Properties predicted by machine learning for real and hypothetical materials.

When Mg2As3I (C2/c) is calculated with ML-r2SCAN+rVV10 shifted to the HSE06 gap, the direct absorption edge (α = 10 μm⁻¹) is 2.58 eV.

When double perovskite NbLaCa₂O₆ is calculated with ML-r2SCAN shifted to the HSE06 gap, the direct absorption edge (α = 10 μm⁻¹) is 5.31 eV.

We ran ML-r2SCAN+U shifted to the HSE06 gap on Fe₆BaAs₄O₂₀ (Pm, No. 6) and found that its direct absorption edge (α = 10 μm⁻¹) is 4.11 eV.

When Y₃Ge₂Sb₃O₁₄ (R3̄m, No. 166) is calculated with ML-r2SCAN shifted to the HSE06 gap, the direct absorption edge (α = 10 μm⁻¹) is 3.88 eV.

We ran ML-r2SCAN+rVV10 shifted to the HSE06 gap on C₈H₁₆N₄S₂ (C2/c, No. 15) and found that its direct absorption edge (α = 10 μm⁻¹) is 4.20 eV.

We ran ML-r2SCAN+rVV10 shifted to the HSE06 gap on MnScMgBr₆ (P312, No. 149) and found that its direct absorption edge (α = 10 μm⁻¹) is 4.36 eV.

When HfCs₂S₄ (Cmcm, No. 63) is calculated with ML-r2SCAN+rVV10 shifted to the HSE06 gap, the direct absorption edge (α = 10 μm⁻¹) is 3.45 eV.

We ran ML-r2SCAN shifted to the HSE06 gap on InSc₆LuB₈O₂₄ (P2₁, No. 4) and found that its direct absorption edge (α = 10 μm⁻¹) is 6.86 eV.